Learned estimates of DFT results for materials that may not exist (not first-principles results).

Compound; Symmetry; Case; Theory; Remark; Result
CaBiO2Br; Cmcm, no. 63; O-on-Br antisite; ML-hybrid DFT (HSE06); further charges may be stable; (0/1−) defect level above the top of the valence band 1.62 eV
BaSr2GaO4F; I4/mcm, no. 140; vacant O site; ML-hybrid DFT (HSE06); further charges may be stable; (1+/0) defect level above the top of the valence band 2.80 eV
UMn8Zn4Te3O24; P-1, no. 2; -; ML-r2SCAN+U; -; electron effective mass 5.4 m_e
Gd8CoAl7O24; P-1, no. 2; -; ML-hybrid DFT (HSE06); -; optical dielectric constant 4.09